Estimated by a model fitted to DFT

Q: What does estimated HSE06 give for the Ga–Mg complex (Ga_{C}–Mg_{C}) in diamond (carbon)?
A: The binding energy E_b (isolated defects minus complex) for E_F at midgap is 3.36 eV.

Q: What does surrogate HSE06 give for a complex of F replacing O and interstitial vanadium in sinoite (disilicon dinitride oxide)?
A: The binding energy E_b (isolated defects minus complex) for (F_{O}-vanadium_{i})⁻¹ formed from F_{O}⁻¹ + vanadium_{i}⁰ is 0.83 eV.

Q: What does ML-HSE06 give for a complex of B replacing Si and vanadium replacing C in 4H-silicon carbide?
A: The binding energy E_b (isolated defects minus complex) for (B_{Si}-vanadium_{C})⁻¹ formed from B_{Si}⁻¹ + vanadium_{C}⁰ is 1.23 eV.

Task: estimate the estimated HSE06 result for the Be–Na complex (Be_{Zn}–Na_{Zn}) in zinc(II) oxide (ZnO).
Answer: binding energy E_b (isolated defects minus complex) for E_F at midgap 0.18 eV

Task: estimate the ML-estimated HSE06 result for the C–Li complex (C_{N}–Li_{i}) in h-boron nitride.
Answer: binding energy E_b (isolated defects minus complex) for neutral pair from neutral constituents 4.42 eV

Task: estimate the ML-estimated HSE06 result for the H–K complex (H_{i}–K_{i}) in quartz (silicon dioxide) (space group P3221).
Answer: binding energy E_b (isolated defects minus complex) for (H_{i}-K_{i})⁻² formed from H_{i}⁻¹ + K_{i}⁻¹ -0.38 eV

Task: estimate the ML-predicted HSE06 result for the Be–F complex (Be_{i}–F_{i}) in baddeleyite-type hafnia.
Answer: binding energy E_b (isolated defects minus complex) for E_F at the CBM 0 eV

Task: estimate the ML-predicted HSE06 result for Cu on Hf's site next to Zr on O's site in HfZrO4 (space group Pc) (an ordered alloy).
Answer: binding energy E_b (isolated defects minus complex) for (Cu_{Hf}-Zr_{O})⁻¹ formed from Cu_{Hf}⁻³ + Zr_{O}⁺² 3.37 eV

Q: What does ML-estimated HSE06 give for S on Si's site next to interstitial Mn in diamond cubic Si (space group Fd-3m)?
A: The binding energy E_b (isolated defects minus complex) for (S_{Si}-Mn_{i})⁺² formed from S_{Si}⁺¹ + Mn_{i}⁺¹ is 0.78 eV.

Q: What does ML-predicted HSE06 give for the F–N complex (F_{N}–N_{i}) in gallium(III) nitride (GaN)?
A: The binding energy E_b (isolated defects minus complex) for (F_{N}-N_{i})⁺¹ formed from F_{N}⁺² + N_{i}⁻¹ is 3.03 eV.

Q: What does estimated HSE06 give for the Ta–Ti complex (Ta_{Ca}–Ti_{Ca}) in fluorite calcium fluoride?
A: The binding energy E_b (isolated defects minus complex) for (Ta_{Ca}-Ti_{Ca})⁺⁴ formed from Ta_{Ca}⁺² + Ti_{Ca}⁺² is -0.68 eV.

Q: What does ML-predicted HSE06 give for the C–Mn complex (C_{N}–Mn_{Al}) in aluminum nitride (AlN)?
A: The binding energy E_b (isolated defects minus complex) for (C_{N}-Mn_{Al})⁺¹ formed from C_{N}⁰ + Mn_{Al}⁺¹ is 1.68 eV.

Task: estimate the ML-estimated HSE06 result for the Mg–Mo complex (Mg_{Mo}–Mo_{S}) in 2H-molybdenum disulphide (space group P63/mmc).
Answer: binding energy E_b (isolated defects minus complex) for (Mg_{Mo}-Mo_{S})⁻¹ formed from Mg_{Mo}⁻² + Mo_{S}⁺¹ 1.67 eV

Task: estimate the ML-predicted HSE06 result for the Cu–Sc complex (Cu_{Al}–Sc_{Al}) in theta-aluminum oxide (space group C2/m).
Answer: binding energy E_b (isolated defects minus complex) for neutral pair from neutral constituents 0.16 eV

Q: What does estimated HSE06 give for the Ag–O complex (Ag_{Si}–O_{N}) in β-silicon nitride?
A: The binding energy E_b (isolated defects minus complex) for (Ag_{Si}-O_{N})⁰ formed from Ag_{Si}⁻¹ + O_{N}⁺¹ is 1.99 eV.

Q: What does surrogate HSE06 give for the B–Li complex (B_{Ti}–Li_{Ti}) in tetragonal STO (space group I4/mcm)?
A: The binding energy E_b (isolated defects minus complex) for (B_{Ti}-Li_{Ti})⁻¹ formed from B_{Ti}⁰ + Li_{Ti}⁻¹ is 0.69 eV.

Task: estimate the ML-estimated HSE06 result for the Ti–Cu complex (Ti_{Ga}–Cu_{i}) in gallium(III) phosphide (GaP).
Answer: binding energy E_b (isolated defects minus complex) for neutral pair from neutral constituents 1.05 eV

Q: What does ML-HSE06 give for the Ca–Mo complex (Ca_{Ti}–Mo_{Ti}) in anatase titania (space group I41/amd)?
A: The binding energy E_b (isolated defects minus complex) for (Ca_{Ti}-Mo_{Ti})⁻² formed from Ca_{Ti}⁻² + Mo_{Ti}⁰ is 0.03 eV.

Task: estimate the estimated HSE06 result for the Cl–F complex (Cl_{O}–F_{i}) in wurtzite beryllia.
Answer: binding energy E_b (isolated defects minus complex) for neutral pair from neutral constituents 8.17 eV

Task: estimate the estimated HSE06 result for the Mn–N complex (Mn_{Ga}–N_{i}) in β-gallium(III) oxide (space group C2/m).
Answer: binding energy E_b (isolated defects minus complex) for (Mn_{Ga}-N_{i})⁺¹ formed from Mn_{Ga}⁰ + N_{i}⁺¹ 0.42 eV

Task: estimate the ML-HSE06 result for the S–Sc complex (S_{O}–Sc_{Mg}) in magnesia (MgO).
Answer: binding energy E_b (isolated defects minus complex) for (S_{O}-Sc_{Mg})⁰ formed from S_{O}⁰ + Sc_{Mg}⁰ 0.2 eV

Task: estimate the ML-estimated HSE06 result for the S–Te complex (S_{O}–Te_{O}) in bixbyite indium(III) oxide.
Answer: binding energy E_b (isolated defects minus complex) for Fermi level at the host's own trapped hole's level -4.19 eV

Task: estimate the surrogate HSE06 result for the Si–H complex (Si_{Cd}–H_{i}) in cadmium telluride (CdTe).
Answer: binding energy E_b (isolated defects minus complex) for (Si_{Cd}-H_{i})⁺³ formed from Si_{Cd}⁺² + H_{i}⁺¹ -0.36 eV

Q: What does ML-HSE06 give for the Ga–Ni complex (Ga_{P}–Ni_{i}) in indium(III) phosphide (InP)?
A: The binding energy E_b (isolated defects minus complex) for (Ga_{P}-Ni_{i})⁺¹ formed from Ga_{P}⁺¹ + Ni_{i}⁰ is 0.76 eV.